Crystal & Functional & Remark & Formation energy E_f [eV/atom] \\
\hline
amorphous Li63Si26Y11 oxide & ML-r2SCAN+rVV10 & a learned potential made the glass & -2.82 \\
glassy Sn0.76Si0.24 & ML-r2SCAN+rVV10 & a learned potential made the glass & 0.21 \\
amorphous Ga74Si26 oxide & ML-r2SCAN+rVV10 & a learned potential made the glass & -2.25 \\
Si0.53Hf0.47 glass (2.099 g/cm3) & ML-r2SCAN+rVV10 & a learned potential made the glass & -0.47 \\
Hf0.38La0.33Zr0.29O1.84 glass & ML-r2SCAN+rVV10 & a learned potential made the glass & -3.75 \\
glassy Co0.87Hf0.09B0.04 & ML-r2SCAN & a learned potential made the glass & 0.03 \\
amorphous As30Ge24Si8Te38 & ML-r2SCAN+rVV10 & a learned potential made the glass & 0.07 \\
Ge0.52Zr0.48O2 glass & ML-r2SCAN+rVV10 & a learned potential made the glass & -2.64 \\